Surrogate-model predictions for possibly hypothetical materials (not first-principles results).

## interface of Al0.6875Ga0.3125As0.3125P0.6875 with Ga0.8125In0.1875P, coherently strained to (001)-oriented GaAs
ML-HSE06 + spin-orbit coupling results
remark: this method failed a lab check
valence band offset of Al0.6875Ga0.3125As0.3125P0.6875 with respect to In0.1875Ga0.8125P: -0.23 eV